Estimated by a model fitted to DFT

Compound  Functional  Ideal work of separation (W_sep) [J/m²]
NiSb(10-10) covered by Ta3B2(100)  ML-predicted r²SCAN+rVV10  3.05
TiNiSn(110) covered by CuInS2(101)  ML-predicted r²SCAN+rVV10  1.95
Ti2GaC(0001) covered by MoB2(01-12)  ML-predicted r²SCAN+rVV10  4.25
CsGeI3(11-20) covered by BaSnF6(11-20)  ML-predicted r²SCAN+rVV10  0.19